Machine-learning estimates, not calculations

diamond cubic Si (Fd-3m), one Pt atom in place of a host Si atom and an extra Cl atom between lattice sites on neighbouring sites; estimated HSE06 (remark: shallow levels aren't counted); transition level for +1/0 relative to the VBM: 0.58 eV
3C-SiC (F-43m), substitutional Be on the C sublattice paired with substitutional Ge on the C sublattice; ML-predicted HSE06; E_B (neutral): 0.93 eV
monoclinic HfO2 (P21/c), W on Hf's site next to interstitial Co; estimated HSE06; neutral binding energy: 0.44 eV
rutile TiO2, interstitial Cr carrying total charge +6; ML-HSE06; migration enthalpy: 0.93 eV